Surrogate-model predictions for materials that may not exist

[ML-r2SCAN with HSE06's shift] glassy P₀.₇₄Si₀.₁₉Bi₀.₀₇O₁.₆₄₁N₀.₄₆₃ (remark: a learned potential made the glass; this method failed a lab check): predicted Tauc gap = 4.90 eV
[ML-r2SCAN with HSE06's shift] glassy 34.2Al₂O₃-40.3HfO₂-25.5SrO (mol%) (remark: a learned potential made the glass; this method failed a lab check): predicted Tauc gap = 5.74 eV
[ML-r2SCAN with HSE06's shift] amorphous P47Mg11Se18Te24 (remark: a learned potential made the glass; this method failed a lab check): predicted Tauc gap = 1.13 eV
[ML-r2SCAN with HSE06's shift] amorphous Hf42Al31Sr27 oxide (remark: a learned potential made the glass; this method failed a lab check): predicted Tauc gap = 5.63 eV
[ML-r2SCAN with HSE06's shift] glassy Sb₃₈Se₆₂ (remark: a learned potential made the glass; this method failed a lab check): predicted Tauc gap = 1.37 eV
[ML-r2SCAN with HSE06's shift] amorphous W69Pb23Lu8 oxide (remark: a learned potential made the glass; this method failed a lab check): predicted Tauc gap = 4.06 eV
[ML-r2SCAN with HSE06's shift] glassy Si₀.₆₇Al₀.₂₁Zr₀.₁₂O₁.₂₆₃N₀.₄₂₁ (remark: a learned potential made the glass; this method failed a lab check): predicted Tauc gap = 4.37 eV
[ML-r2SCAN with HSE06's shift] glassy 61ZrO₂-13Y₂O₃-26TiO₂ (mol%) (remark: a learned potential made the glass; this method failed a lab check): predicted Tauc gap = 4.46 eV
[ML-r2SCAN with HSE06's shift] glassy 81.7HfO₂-13.6Lu₂O₃-4.7Al₂O₃ (mol%) (remark: a learned potential made the glass; this method failed a lab check): predicted Tauc gap = 5.52 eV
[ML-r2SCAN with HSE06's shift] glassy La₀.₄₃Zr₀.₄₃Al₀.₁₄O₁.₁₀₃N₀.₄₀₈ (remark: a learned potential made the glass; this method failed a lab check): predicted Tauc gap = 3.53 eV
[ML-r2SCAN with HSE06's shift] amorphous Ta43B33Pb24 oxide (remark: a learned potential made the glass; this method failed a lab check): predicted Tauc gap = 4.47 eV
[ML-r2SCAN with HSE06's shift] amorphous Lu71Ni16Ti13 oxide (remark: a learned potential made the glass; this method failed a lab check): predicted Tauc gap = 4.28 eV
[ML-r2SCAN with HSE06's shift] amorphous As40Ge32Te28 (remark: a learned potential made the glass; this method failed a lab check): predicted Tauc gap = 0.50 eV
[ML-r2SCAN with HSE06's shift] amorphous Al84Zr16 oxynitride with 69% N (remark: a learned potential made the glass; this method failed a lab check): predicted Tauc gap = 3.67 eV
[ML-r2SCAN with HSE06's shift] glassy 78ZrO₂·14SiO₂·8SrO (remark: a learned potential made the glass; this method failed a lab check): predicted Tauc gap = 5.24 eV
[ML-r2SCAN with HSE06's shift] glassy 54.2HfO₂-16.9Al₂O₃-25.3BaO-3.6Nb₂O₅ (mol%) (remark: a learned potential made the glass; this method failed a lab check): predicted Tauc gap = 4.91 eV
[ML-r2SCAN with HSE06's shift] glassy Al₀.₈Y₀.₂O₁.₂₈₆N₀.₁₄₃ (remark: a learned potential made the glass; this method failed a lab check): predicted Tauc gap = 5.12 eV
[ML-r2SCAN with HSE06's shift] glassy Si₀.₈₄Zr₀.₁₆O₀.₁₉₆N₁.₂₀₃ (remark: a learned potential made the glass; this method failed a lab check): predicted Tauc gap = 3.52 eV
[ML-r2SCAN with HSE06's shift] glassy 26.6B₂O₃-44.3SiO₂-29.1ZrO₂ (mol%) (remark: a learned potential made the glass; this method failed a lab check): predicted Tauc gap = 5.89 eV
[ML-r2SCAN with HSE06's shift] glassy 68.6HfO₂-18.3La₂O₃-13ZrO₂ (mol%) (remark: a learned potential made the glass; this method failed a lab check): predicted Tauc gap = 5.40 eV
[ML-r2SCAN with HSE06's shift] glassy Ga₄₀Nb₁₈Se₂₈S₁₄ (remark: a learned potential made the glass; this method failed a lab check): predicted Tauc gap = 1.60 eV
[ML-r2SCAN with HSE06's shift] amorphous B41Al38Si21 oxynitride with 35% N (remark: a learned potential made the glass; this method failed a lab check): predicted Tauc gap = 5.30 eV
[ML-r2SCAN with HSE06's shift] amorphous Hf76W17Al7 oxide (remark: a learned potential made the glass; this method failed a lab check): predicted Tauc gap = 4.20 eV
[ML-r2SCAN with HSE06's shift] amorphous Hf82Y13Si5 oxynitride with 50% N (remark: a learned potential made the glass; this method failed a lab check): predicted Tauc gap = 3.28 eV